RbHfCuPdBr₇F₃ (space group P1̄) was studied in ML-DFT-r2SCAN, where its elastic stiffness constant C11 equals 36 GPa.
Mn₂Nb₂O₇ (space group C2/m) was studied in ML-r²SCAN+U, where its elastic stiffness constant C11 equals 161 GPa.
AuGaSe3 (space group C2/m) was studied in ML-r²SCAN+rVV10, where its elastic stiffness constant C11 equals 39 GPa.
Zn3Ta14Se24 (space group P1) was studied in ML-DFT-r2SCAN, where its elastic stiffness constant C11 equals 160 GPa.
Y₄SiSb₂Se (space group P2/m) was studied in ML-r²SCAN+rVV10, where its elastic stiffness constant C11 equals 127 GPa.
Within ML-DFT-r2SCAN, Ga₁₈Co₄₇PdRu₆ (space group Pmma) is found to have an elastic stiffness constant C11 of 320 GPa.
ScAuTeS (space group R3̄m) was studied in ML-r²SCAN+rVV10, where its elastic stiffness constant C11 equals 91 GPa.
Ca2Eu4Ta2GeO13 (space group I-42m) was studied in ML-DFT-r2SCAN, where its elastic stiffness constant C11 equals 230 GPa.